These calculated values have been blurred a little, so none is exact.

Modelling antimony hopping between interstitial positions in zinc-blende aluminium arsenide (charge state -1) (remark: In r2SCAN a form with the displaced host atom further from the guest, or the host further rearranged, lies up to 0.6 eV below the lowest compact form) with approximate hybrid DFT (HSE06), one finds that the migration barrier (in all three dimensions) is 1.09 eV.
Here the transition level above valence band (+1/-1) for Ca on Ga's site next to N on O's site in beta-Ga2O3 (C2/m) (remark: Ca_Ga–N_O(+1) has rearranged away from the named sites; the host may rearrange around Ca_Ga–N_O(+1)) is given by approximate hybrid DFT (HSE06) as about 2.26 eV.
Applied to the As-doped a-Ti0.50(Si,Ge)0.50/Si0.5Ge0.5 junction (dopant in place of Ge at film site 3, adjacent to 1 Ti and 3 Ge, sample 11), approximate HSE06 (Ansatz, unrelaxed, k points: 2) gives the shift of the electron barrier as about -0.2 eV.
System: a nitrogen–vacancy defect pair (N_O–V_O) in C-type scandium(III) oxide (remark: at or just beyond a band edge in HSE06); functional: approximate DFT (r2SCAN); transition level above valence band (-1/-2): about 4.6 eV.
Checked the approximate r2SCAN+rVV10 with HSE06 band edges electron barrier for Rh(001) on zircon-type YPO4(100) and got about 3.7 eV.
The conduction offset (film less substrate) that approximate r2SCAN+rVV10 with HSE06 band edges assigns to the BaSe3(100)/rhombohedral Ga2O3(0001) heterojunction is 0.54 eV.
Applied to silicon hopping between interstitial positions in hexagonal boron nitride (charge state +2), approximate DFT (r2SCAN) gives the migration barrier (within the (0 0 1) plane) as about 0.91 eV.
